Machine-learning estimates, not calculations

Task: estimate the estimated r2SCAN+rVV10 result for L12 CuAu$_3$(100) on top of rhombohedral Sr$_2$NI(0001) (remark: this method failed a lab check: work of separation).
Answer: work per unit area to separate the interface into two free surfaces 0.8 J m⁻²

Q: What does estimated r2SCAN+rVV10 give for Ruddlesden-Popper Ba$_2$ZrS$_4$(101) on top of orthorhombic CrSBr(001)?
A: The work per unit area to separate the interface into two free surfaces is 0.3 J m⁻².

Task: estimate the estimated r2SCAN+rVV10 result for cubic SrTl(100) on top of monoclinic As$_2$S$_3$(010) (remark: this method failed a lab check: work of separation).
Answer: work per unit area to separate the interface into two free surfaces 1.66 J m⁻²

Q: What does estimated r2SCAN+rVV10 give for cubic SrF$_2$(111) on top of trigonal CaMg$_2$Bi$_2$(0001)?
A: The work per unit area to separate the interface into two free surfaces is 0.62 J m⁻².

Task: estimate the estimated r2SCAN+rVV10 result for CsCl-type TmTl(110) on top of orthorhombic ThSe$_2$(100) (remark: this method failed a lab check: work of separation).
Answer: work per unit area to separate the interface into two free surfaces 1.25 J m⁻²

Task: estimate the estimated r2SCAN+rVV10 result for tetragonal TaAs(101) on top of orthorhombic ScSi(111).
Answer: work per unit area to separate the interface into two free surfaces 2.37 J m⁻²

Task: estimate the estimated r2SCAN+rVV10 result for Fm-3m Rh(111) on Pm-3m SmRh(110).
Answer: work per unit area to separate the interface into two free surfaces 3.85 J m⁻²

Q: What does estimated r2SCAN+rVV10 give for rhombohedral ZrCl$_2$(0001) on top of 4H SiC(0001)B?
A: The work per unit area to separate the interface into two free surfaces is 0.33 J m⁻².

Q: What does estimated r2SCAN+rVV10 give for hexagonal Ti$_2$GaC(0001) on top of orthorhombic Na$_2$PtO$_2$(011) (remark: this method failed a lab check: work of separation)?
A: The work per unit area to separate the interface into two free surfaces is 2.43 J m⁻².

Task: estimate the estimated r2SCAN+rVV10 result for Pm-3m Cu3Au(110) on Fm-3m HfN(100).
Answer: work per unit area to separate the interface into two free surfaces 2.35 J m⁻²

Task: estimate the estimated r2SCAN+rVV10 result for hexagonal Ta$_2$AlC(0001) on top of rhombohedral RbYS$_2$(11$\bar{2}$0) (remark: this method failed a lab check: work of separation).
Answer: work per unit area to separate the interface into two free surfaces 1.58 J m⁻²

Q: What does estimated r2SCAN+rVV10 give for anti-ThCr2Si2-type La$_2$BiO$_2$(101) on top of orthorhombic W$_2$C(111)?
A: The work per unit area to separate the interface into two free surfaces is 2.57 J m⁻².

Task: estimate the estimated r2SCAN+rVV10 result for orthorhombic Cs$_2$S$_3$(010) on top of orthorhombic SrBi$_2$Ta$_2$O$_9$(100).
Answer: work per unit area to separate the interface into two free surfaces 0.52 J m⁻²

Q: What does estimated r2SCAN+rVV10 give for Fm-3m Na2Te(111) on R-3m Ba3V2O8(0001)?
A: The work per unit area to separate the interface into two free surfaces is 0.62 J m⁻².

Task: estimate the estimated r2SCAN+rVV10 result for C2/m CuAl(10-1) on P-6m2 NbN(10-11).
Answer: work per unit area to separate the interface into two free surfaces 3.07 J m⁻²

Q: What does estimated r2SCAN+rVV10 give for cubic Ge(100) on top of cubic SiC$_2$N$_4$(100)?
A: The work per unit area to separate the interface into two free surfaces is 1.57 J m⁻².

Q: What does estimated r2SCAN+rVV10 give for cubic YSb(100) on top of scheelite-type HfGeO$_4$(001) (remark: this method failed a lab check: work of separation)?
A: The work per unit area to separate the interface into two free surfaces is 0.78 J m⁻².

Task: estimate the estimated r2SCAN+rVV10 result for AuCu3-type TmIn$_3$(111) on top of monoclinic Nb$_2$O$_5$(100) (remark: this method failed a lab check: work of separation).
Answer: work per unit area to separate the interface into two free surfaces 1.12 J m⁻²

Q: What does estimated r2SCAN+rVV10 give for hexagonal NbAu$_2$(11$\bar{2}$0) on top of cubic CeO$_2$(111) (remark: this method failed a lab check: work of separation)?
A: The work per unit area to separate the interface into two free surfaces is 2.03 J m⁻².

Q: What does estimated r2SCAN+rVV10 give for hexagonal Nb$_4$AlC$_3$(0001) on top of tetragonal Zr$_3$Ge(100)?
A: The work per unit area to separate the interface into two free surfaces is 3.54 J m⁻².

Task: estimate the estimated r2SCAN+rVV10 result for Fm-3m Rh(100) on I-4 Ti3Ge(110).
Answer: work per unit area to separate the interface into two free surfaces 5.04 J m⁻²

Q: What does estimated r2SCAN+rVV10 give for Fd-3m Bi2Ir2O7(111) on I4/mcm RbN3(100) (remark: this method failed a lab check: work of separation)?
A: The work per unit area to separate the interface into two free surfaces is 0.63 J m⁻².

Task: estimate the estimated r2SCAN+rVV10 result for Pm-3m NbO(100) on I4/mcm Ta2B(001).
Answer: work per unit area to separate the interface into two free surfaces 4.69 J m⁻²

Task: estimate the estimated r2SCAN+rVV10 result for orthorhombic PtSi(100) on top of D022 NbGa$_3$(101).
Answer: work per unit area to separate the interface into two free surfaces 3.14 J m⁻²